Compound & Space group & Case & Method & Remark & Result \\
\hline
monoclinic Cu₂In₂Te₃S & C2 & point defect V(In) & ML-r2SCAN+rVV10 with HSE06 band edges & further charges may be stable & acceptor ionization energy (0/-1) 0.0 eV \\
NaPuSeS & R3m & Rh on Pu's site, in the growth that favours it most & ML-r2SCAN with HSE06 band edges & further charges may be stable & formation energy for EF in the middle of the band gap 1.6 eV \\
Ni3ZnO4 & Pm-3m & temperature: 300 & ML-r2SCAN & - & direction-averaged phonon thermal conductivity of the isotopically pure crystal at 300 K from the Boltzmann transport equation with r2SCAN 29 W m-1 K-1 \\
orthorhombic InSnBr₂Cl & Imm2 & - & ML-r2SCAN+rVV10 & - & predicted Eg 1.1 eV \\
monoclinic AlV₇O₁₆ & C2/c & - & ML-HSE06 & - & optical dielectric constant 5.7 \\
monoclinic CsCu₃S₂ & C2/m & - & ML-r2SCAN & - & valence-band hole effective mass 0.9 m₀ \\
Os(0001) on BeO(10−10) (wurtzite structure) & - & - & ML-r2SCAN+rVV10 with HSE06 band edges & - & Schottky barrier Φn 5.6 eV \\
tetragonal CdCuSF & P4/nmm & - & ML-r2SCAN & - & static dielectric constant κ 22 \\
amorphous germanium-silicon-tellurium-selenium (29 at.% Ge, 41 at.% Si, 10 at.% Te and 20 at.% Se) & - & - & ML-r2SCAN with HSE06's shift & a learned potential made the glass; this method failed a lab check & predicted optical band gap (Tauc) 0.9 eV \\
ZrHf4Mn5 & P4/mmm & - & ML-r2SCAN & - & ħω_p 3.8 eV \\
rhombohedral K₃Cu₃Sb₂ & R-3m & point defect V(Cu), at the allowed chemical potentials that minimize its formation energy & ML-r2SCAN with HSE06 band edges & further charges may be stable & formation energy for EF in the middle of the band gap 0.6 eV \\
Ca2MoO5 & P212121 & - & ML-r2SCAN & - & optical dielectric constant 4.0 \\